{"compound": "amorphous Sb35Te42S23", "method": "ML-r2SCAN", "remark": "a learned potential made the glass", "static dielectric constant": 38.9}
{"compound": "amorphous Si₄₄N₁₈Se₁₃Cl₂₅ (2.728 g/cm3)", "method": "ML-r2SCAN", "remark": "a learned potential made the glass", "static dielectric constant": 9.5}